# Properties predicted by machine learning (not first-principles results)

When Sc2CaTe4 (space group R3) is calculated with ML-r2SCAN+rVV10, the distance to the next valence band is 0.027 eV.
We ran ML-r2SCAN on MoHf3Li9As3N6 (space group P6/mmm) and found that its distance to the next valence band is 0.134 eV.
When Cu9O20P4H2 (space group Pm) is calculated with ML-r2SCAN, the distance to the next valence band is 0.013 eV.
We ran ML-r2SCAN+rVV10 on UK3Te4 (space group P2/c) and found that its distance to the next valence band is 0.007 eV.
We ran ML-r2SCAN on ZrBa3P4O15 (space group P4/mbm) and found that its distance to the next valence band is 0.000 eV.
We ran ML-r2SCAN+rVV10 on GaScSr2Te5 (space group Cmc21) and found that its distance to the next valence band is 0.003 eV.
When BaAl4Se7 (space group Pmn21) is calculated with ML-r2SCAN, the distance to the next valence band is 0.001 eV.
When Sr2LaPaN4 (space group P2/m) is calculated with ML-r2SCAN, the distance to the next valence band is 0.171 eV.
When Ca2Ga8H2PbCl18 (space group P42/m) is calculated with ML-r2SCAN+rVV10, the distance to the next valence band is 0.001 eV.
We ran ML-r2SCAN+rVV10 on ScMgLiTe3 (space group P-31m) and found that its distance to the next valence band is 0.004 eV.
When YC2F3 (space group P21/m) is calculated with ML-r2SCAN+rVV10, the distance to the next valence band is 0.126 eV.
When Rb2LiInCl6 (space group Fm-3m) is calculated with ML-r2SCAN+rVV10, the distance to the next valence band is 0.000 eV.
We ran ML-r2SCAN on CBeS2 (space group R3m) and found that its distance to the next valence band is 0.341 eV.
When strontium zinc oxide (SrZnO2) (space group I-42d) is calculated with ML-r2SCAN, the distance to the next valence band is 0.371 eV.
When InZnYTe3 (space group Cmcm) is calculated with ML-r2SCAN+rVV10, the distance to the next valence band is 0.256 eV.
When W2HoNaO8 (space group P2/c) is calculated with ML-r2SCAN, the distance to the next valence band is 0.007 eV.
We ran ML-r2SCAN+rVV10 on C9H10BrNO (space group P-1) and found that its distance to the next valence band is 0.037 eV.
When TlAt2Br (space group P1) is calculated with ML-r2SCAN+rVV10, the distance to the next valence band is 0.147 eV.
We ran ML-r2SCAN+rVV10 on Bi2AgScCs2Cl12 (space group P21/c) and found that its distance to the next valence band is 0.000 eV.
When PtCaY2O6 (space group P21/c) is calculated with ML-r2SCAN, the distance to the next valence band is 0.012 eV.
When Y3Tl4Bi9S20 (space group P21212) is calculated with ML-r2SCAN+rVV10, the distance to the next valence band is 0.036 eV.
We ran ML-r2SCAN on ZnK2As4O12 (space group Cc) and found that its distance to the next valence band is 0.004 eV.
We ran ML-r2SCAN on SiOSe (space group Cc) and found that its distance to the next valence band is 0.547 eV.
When Zn4H8P2O2S (space group P-1) is calculated with ML-r2SCAN+rVV10, the distance to the next valence band is 0.132 eV.
When Rb2OsO2F4 (space group R-3m) is calculated with ML-r2SCAN, the distance to the next valence band is 1.492 eV.
When InLaBa2O5 (space group Cmc21) is calculated with ML-r2SCAN, the distance to the next valence band is 0.001 eV.
We ran ML-r2SCAN on PdMn2Cl4 (space group P4/ncc) and found that its distance to the next valence band is 0.031 eV.
We ran ML-r2SCAN+rVV10 on Ac6Sb3As3H16C6 (space group P-1) and found that its distance to the next valence band is 0.145 eV.
We ran ML-r2SCAN on BaCr2AsO10 (space group P-1) and found that its distance to the next valence band is 0.042 eV.
When Ge5Zr3Ti2O15 (space group Cmm2) is calculated with ML-r2SCAN, the distance to the next valence band is 0.127 eV.
When Rb3NpO4 (space group Cmmm) is calculated with ML-r2SCAN+rVV10, the distance to the next valence band is 0.530 eV.
When RbCsN2H4 (space group Pnma) is calculated with ML-r2SCAN+rVV10, the distance to the next valence band is 0.000 eV.